Estimated by a model fitted to DFT

Task: estimate the ML-estimated HSE result for Ag on Si's site next to Bi on C's site in 4H-SiC (P63mc).
Answer: association energy (isolated defects minus complex) for (Ag_Si-Bi_C)^0 formed from Ag_Si^1- + Bi_C^1+ 1.96 eV

Task: estimate the ML-HSE result for a N–N defect pair (N_O–N_i) in monoclinic HfO2.
Answer: association energy (isolated defects minus complex) for neutral pair from neutral constituents 2.47 eV